Surrogate-model predictions

| compound | method | remark | interface separation energy [J/m^2] |
|---|---|---|---|
| ZrRu(100)/CdO(100) interface | estimated r²SCAN+rVV10 | this method failed a lab check: work of separation | 3.6 |